Estimated by a model fitted to DFT

Cu2ZnSnS4 (001)/Cu3VS4 (100) interface | ML-r2SCAN+rVV10 | work of separation: 1.39 J/m²
Ti2GaN (0001)/Rh2P (111) interface | ML-r2SCAN+rVV10 | work of separation: 4.55 J/m²